| Formula | Symmetry | Theory | Formation energy [eV/atom] |
|---|---|---|---|
| La14In12Si3Ni6C4 | #65 | ML-r²SCAN | -0.6 |
| YZrAg4 | #123 | ML-r²SCAN | -0.2 |
| InFe15SiB3 | #123 | ML-r²SCAN | -0.1 |
| Sc5IrAu4 | #123 | ML-r²SCAN | -0.9 |
| AgBi5Se4S4 | #111 | ML-r2SCAN+rVV10 | -0.4 |
| V5Ir4Zn | #123 | ML-r²SCAN | -0.5 |
| LiFe4N4 | P21/m | ML-r²SCAN | -0.2 |
| Tm2BiAuNb4O16 | #115 | ML-r²SCAN | -2.7 |